TaAl3Sr3Si2O14 (#150) was studied in ML-r²SCAN, where its high-frequency edge of the phonon DOS equals 1056 cm⁻¹.

Rb2GeCl6 (#225) was studied in ML-r²SCAN, where its high-frequency edge of the phonon DOS equals 336 cm⁻¹.

Tl2O3 (dithallium trioxide) (#60) was studied in ML-r²SCAN, where its high-frequency edge of the phonon DOS equals 543 cm⁻¹.

Within ML-r²SCAN, YbNi3 (P63/mmc) is found to have a high-frequency edge of the phonon DOS of 267 cm⁻¹.